Predictions of a model fitted to DFT for possibly hypothetical materials

At the ML-r²SCAN level, a-Hf<sub>13</sub>Sb<sub>14</sub>Te<sub>73</sub> (remark: a learned potential made the glass) shows a total dielectric constant (electronic + ionic) of 33.
At the ML-HSE06 level, amorphous Al49Si44Y7 oxynitride with 19% N (remark: a learned potential made the glass) shows a predicted band gap (tail states included) of 4.6 eV.